Surrogate-model predictions

Fm-3m Au(100) on R-3m NaInSe2(01-12) | ML-predicted r2SCAN+rVV10 (remark: this method failed a lab check: work of separation) | work of separation (WoS) 0.9 J/m^2
P63/mmc Mg(0001) on Fm-3m HfC(100) | ML-predicted r2SCAN+rVV10 | work of separation (WoS) 1.6 J/m^2
Pd(001)/HfN(001) | ML-predicted r2SCAN+rVV10 (remark: this method has passed no lab check, and failed one on pairs that react) | interfacial cleavage energy 4 J/m^2
Pnnm CuSe2(101) on I4/mmm TaNi2(001) | ML-predicted r2SCAN+rVV10 | work of separation (WoS) 3.2 J/m^2
SrMg(111) on top of Cd(0001) | ML-predicted r2SCAN+rVV10 | work of separation (WoS) 1.4 J/m^2
CuAl$_{2}$(110) on top of CoSn$_{2}$(100) | ML-predicted r2SCAN+rVV10 | work of separation (WoS) 1.8 J/m^2
V$_{2}$B$_{3}$(010) on top of Pm(0001) | ML-predicted r2SCAN+rVV10 | work of separation (WoS) 3.2 J/m^2
W$_{5}$Si$_{3}$(100) on top of RuSi(100) | ML-predicted r2SCAN+rVV10 (remark: this method failed a lab check: work of separation) | work of separation (WoS) 3.7 J/m^2
Pm-3m Ca3SnO(110) on Ia-3 Sc2O3(110) | ML-predicted r2SCAN+rVV10 | work of separation (WoS) 1.3 J/m^2
P6/mmm ZrB2(11-20) on Pnma MoGe2(101) | ML-predicted r2SCAN+rVV10 | work of separation (WoS) 3.8 J/m^2
FeF$_{2}$(101) on top of BaWO$_{4}$(101) | ML-predicted r2SCAN+rVV10 | work of separation (WoS) 0.6 J/m^2
PdSb$_{2}$(100) on top of KAs(001) | ML-predicted r2SCAN+rVV10 (remark: this method failed a lab check: work of separation) | work of separation (WoS) 0.6 J/m^2
Ir(111)/Mo$_{2}$N(001) | ML-predicted r2SCAN+rVV10 (remark: this method has passed no lab check, and failed one on pairs that react) | interfacial cleavage energy 4.2 J/m^2
Cs(110) on top of MgPd(110) | ML-predicted r2SCAN+rVV10 | work of separation (WoS) 0.8 J/m^2
Y$_{4}$C$_{5}$(100) on top of ZrTe$_{5}$(010) | ML-predicted r2SCAN+rVV10 | work of separation (WoS) 1.2 J/m^2
P63/mmc Zr(10-10) on Cmcm Pd3Te2(110) | ML-predicted r2SCAN+rVV10 | work of separation (WoS) 3.5 J/m^2